# Properties predicted by machine learning for possibly hypothetical materials (not simulated directly)

Calculations on Tl<sub>2</sub>CdGeS<sub>4</sub> (I-42m, #121) with ML-r²SCAN+rVV10 yield a VB1–VB2 splitting of 0.75 eV.